Machine-learning estimates, not calculations

[surrogate r2SCAN] AlAs, Ga_As-V_As pair in the -1 charge state, zinc-blende: diffusion barrier = 2.7 eV
[ML-predicted HSE06] polar orthorhombic HfO2, As_O-F_i pair (remark: shallow levels aren't counted): energy of the +5/+4 transition above the valence band top = 0.65 eV
[surrogate HSE06] cubic Sc2O3 in Ia-3, one H atom in an interstitial position with the Co_i defect as its nearest neighbour (remark: shallow levels aren't counted): transition level above valence band (+4/+3) = 0.88 eV
[surrogate HSE06] β-Si3N4, Ga on N's site next to interstitial O: binding energy (positive if they attract) (Fermi level at the conduction band's bottom) = -0.87 eV
[surrogate HSE06] HfSiO4 in I41/amd, C on O's site next to Zn on Si's site: binding energy with the Fermi level at the valence band's top = 2.39 eV
[ML-HSE06] rutile SnO2 in P42/mnm, N_i defect with substitutional F on the O site as its nearest neighbour (remark: shallow levels aren't counted): thermodynamic charge transition level (+1/0) from the valence band = 1.69 eV
[ML-predicted HSE06] wurtzite ZnO, Ga_Zn substitutional defect paired with one As atom in place of a host O atom at nearest-neighbour distance: Fermi-level-dependent binding energy at mid-gap = 0.62 eV
[estimated HSE06] InGaZnO4 in P2/m, nearest-neighbor pair of S on the O site and a F atom occupying an O site, an ordered alloy: binding energy evaluated at the valence band's top = -1.14 eV